Approximate values from a learned model for known or invented materials (not first-principles results).

According to ML-r2SCAN with HSE06 band edges, CaPb3 on Si(001), with segregated Er (remark: this method failed a lab check; 4f levels left out) has an n-type SBH of 0.2 eV.
According to ML-r2SCAN with HSE06 band edges, the Ta3Sn/Ge(001) interface (remark: this method failed a lab check) has an n-type SBH of 0.6 eV.
According to ML-r2SCAN with HSE06 band edges, the Pt3Te4/AlGaN2(0001) interface (remark: this method failed a lab check) has an n-type SBH of 1.2 eV.
At the ML-r2SCAN with HSE06 band edges level, the ErGa3/AlN(000-1) interface (remark: this method failed a lab check; 4f levels left out) shows an n-type SBH of 2.4 eV.
At the ML-r2SCAN with HSE06 band edges level, TaB2 on H-terminated diamond(110) (remark: this method failed a lab check) shows an n-type SBH of 4.9 eV.
At the ML-r2SCAN with HSE06 band edges level, the PdCu/CdZnTe2(110) interface (remark: this method failed a lab check) shows an n-type SBH of 0.6 eV.
According to ML-r2SCAN with HSE06 band edges, the NbRh/H-terminated diamond(001) interface (remark: this method failed a lab check) has an n-type SBH of 4.5 eV.
At the ML-r2SCAN with HSE06 band edges level, PtIn2 on InAlAs2(001) (remark: this method failed a lab check) shows an n-type SBH of 0.7 eV.